Surrogate-model predictions

monoclinic HfO2, Y on the Hf sublattice paired with the S-on-O substitution at nearest-neighbour distance by estimated HSE06 (remark: shallow levels aren't counted) => transition level below conduction band (+1/-1) 3.4 eV